film of I4₁md niobium arsenide (001) on P3̄m1 platinum disulfide (0001); ML-r2SCAN+rVV10 (remark: this method failed a lab check); work of separation 2.7 J m⁻²
film of Pnnm platinum digermanide (010) on I4/mmm Sr₄P₂O(101); ML-r2SCAN+rVV10 (remark: this method failed a lab check); work of separation 1.5 J m⁻²
film of P6̄m2 molybdenum phosphide (101̄0) on P4₂/mnm magnesium fluoride (110); ML-r2SCAN+rVV10 (remark: this method failed a lab check); work of separation 0.4 J m⁻²
film of P6̄m2 gallium selenide (0001) on P6₃mc aluminum nitride (0001)B, coincidence cell 2; ML-r2SCAN+rVV10 (remark: this method failed a lab check); work of separation 0.5 J m⁻²
P42/mnm MgF2(100) on P-3m1 Nd2O2Se(0001); ML-r2SCAN+rVV10 (remark: this method failed a lab check); work of separation 0.9 J m⁻²
film of P6₃/mmc ScAl₃C₃(0001) on R3̄ MgPdF₆(011̄2); ML-r2SCAN+rVV10 (remark: this method failed a lab check); work of separation 4.1 J m⁻²
film of P4/nmm lead chlorofluoride (001) on P2₁/c Sr₃MoO₆(001); ML-r2SCAN+rVV10 (remark: this method failed a lab check); work of separation 0.9 J m⁻²
film of P6₃/mmc lutetium(101̄0) on R3̄m boron(101̄1); ML-r2SCAN+rVV10 (remark: this method failed a lab check); work of separation 4.2 J m⁻²
film of Fm3̄m argon(110) on R3̄m KErS₂(101̄4); ML-r2SCAN+rVV10 (remark: this method failed a lab check); work of separation 0.1 J m⁻²
film of Fm3̄m lithium bromide (110) on I4̄2m Zr₃GeO₈(101); ML-r2SCAN+rVV10 (remark: this method failed a lab check); work of separation 1.1 J m⁻²
film of P6₃/mmc chromium aluminum carbide (0001) on P6₃/mmc molybdenum diselenide (0001); ML-r2SCAN+rVV10 (remark: this method failed a lab check); work of separation 1.8 J m⁻²
film of R3̄m diyttrium carbide (0001) on P4₂/mnm iron trigallide (111); ML-r2SCAN+rVV10 (remark: this method failed a lab check); work of separation 2.7 J m⁻²